- Ag (001) coating on zabuyelite-structured Li2CO3 (001): ML-r2SCAN+rVV10 with HSE06 band edges n-type Schottky barrier 3.55 eV
- Ir(001) on Sc2Si2O7(110) (thortveitite structure): ML-r2SCAN+rVV10 with HSE06 band edges n-type Schottky barrier 2.47 eV
- Pd (111) coating on B-type pentoxide-structured Ta2O5 (100): ML-r2SCAN+rVV10 with HSE06 band edges n-type Schottky barrier 1.12 eV
- CuZn (110) coating on monoclinic tungsten trioxide-structured WO3 (001): ML-r2SCAN+rVV10 with HSE06 band edges n-type Schottky barrier 0.22 eV